MgHg2Cd2S5 (space group I-4m2), neutral Cd vacancy, Cd-rich by ML-r2SCAN+rVV10 -> change of net moment 0.00 μB
terbium arsenate (space group I4₁/amd, #141) by ML-DFT (r2SCAN) -> distance to the next conduction band 1.76 eV
Al₃PdCo₂Zr₃ (space group Fmmm, #69) by ML-DFT (r2SCAN) -> largest atomic moment 1.04 μB
Ru₂OsIr₃S₁₂ (space group Pmmm, #47) by ML-DFT (r2SCAN) -> zero point energy 52.4 meV/atom